Surrogate-model predictions for real and hypothetical materials (not simulated directly).

| Compound | Space group | System | Theory | Remark | (1+/0) CTL above the VBM [eV] |
|---|---|---|---|---|---|
| zinc orthostannate | Cmmm, #65 | Hf_Sn | ML-HSE06 | further charges may be stable | 0.28 |
| BaAg2O2 | I4_1/amd, #141 | N_O | ML-HSE06 | further charges may be stable | 0.56 |
| TaRuAs | F-43m, #216 | Te_As | ML-HSE06 | further charges may be stable | 1.31 |
| Ba3(BO3)As | P6_3/mmc, #194 | Ni_As | ML-r2SCAN with HSE06 band edges | further charges may be stable | 0.66 |